# Neural-network predictions for real and hypothetical materials (not first-principles results)

Calculations on the (3 1 1) face of cubic Ni6SiO8 (Fm-3m) with ML-DFT-PBEsol yield a surface energy of 1.71 J/m2.

Calculations on triclinic Ga7Ge8PO28 (P1) with ML-DFT-r2SCAN yield a shear modulus of 55 GPa.